Surrogate-model predictions

ZB GaAs, Cu-Nb pair (Cu(Ga)–Nb(Ga)); ML-hybrid DFT (HSE06); association energy (Cu(Ga)[1−] + Nb(Ga)[1+] → (Cu(Ga)-Nb(Ga))[0], isolated defects minus complex) 1 eV
α-Al₂O₃, Li-Ta pair (Li(Al)–Ta(Al)); estimated hybrid DFT (HSE06); association energy (neutral defects, isolated defects minus complex) 10.14 eV
wurtzite GaN, vacancy-K pair (V(N)–Kᵢ); ML-predicted hybrid DFT (HSE06) (remark: shallow levels aren't counted); (1+/0) level relative to the valence band maximum 2.54 eV
ordered In₀.₅Ga₀.₅As (space group P4̄m2, no. 115), interstitial Pd (Pdᵢ) diffusion, ordered zinc-blende, q=+2; estimated hybrid DFT (HSE06); migration barrier 0.55 eV